| crystal | symmetry | theory | static dielectric constant |
|---|---|---|---|
| Na2Ga2AsS3 | C2 | ML-r2SCAN | 9.4 |
| Ba2YbTaCd2O8 | Cmc2_1 | ML-r2SCAN and PBEsol+U | 25.2 |
| Sn2ZrTiO6 | P4mm | ML-r2SCAN | 81 |
| Ca2TeO5 | P1 | ML-HSE06 | 10.9 |
| AgTbW2O8 | I-4 | ML-r2SCAN | 13.5 |
| NdB5W3O18 | I4/m | ML-r2SCAN | 10.0 |
| LiAuGe2Se6 | Cc | ML-HSEsol | 9.1 |
| Ra2Zn2BrCl3F4 | Cc | ML-r2SCAN | 10.3 |